Machine-learning estimates, not calculations

estimated HSE06 gives O on the Ge sublattice in the first coordination shell of the F_i defect in zinc-blende SiGe (an ordered alloy) a pair binding energy at total charge +1 of 2.4 eV. ML-predicted HSE06 gives a complex of one Cu atom in an interstitial position and one H atom in an interstitial position at nearest-neighbour separation in α-quartz SiO2 (P3221) a binding energy for all-neutral constituents of 4.11 eV.